# Approximate values from a learned model (not calculations)

## VS2/WS2 monolayer
ML-r2SCAN+rVV10 results
work per unit area to rigidly separate the interface: 0.3 J/m^2